Output of a DFT surrogate for known or invented materials (not simulated directly)

ScVO₂(SeO₃) (#57) / ML-hybrid DFT (HSE06) / electronic polarizability: 12.6 Å³ per formula unit
Co2ZrWO8 (Cmmm) / ML-r2SCAN+U and HSE06 / electronic polarizability: 19.1 Å³ per formula unit
VInGaF₆ (#149) / ML-hybrid DFT (HSE06) / electronic polarizability: 11.3 Å³ per formula unit
In₂GeSe₄ (#12) / ML-hybrid DFT (HSE06) / electronic polarizability: 33.0 Å³ per formula unit
CsYO2 (P63/mmc) / ML-r2SCAN and PBEsol+U / electronic polarizability: 8.9 Å³ per formula unit
Pr₄CuO₇ (#12) / ML-r2SCAN and HSE06 / electronic polarizability: 22.9 Å³ per formula unit
yttrium(III) telluride (#148) / ML-r2SCAN and r2SCAN+rVV10 / electronic polarizability: 30.3 Å³ per formula unit
Ra₂Y₂O₅ (#123) / ML-hybrid DFT (HSE06) / electronic polarizability: 18.8 Å³ per formula unit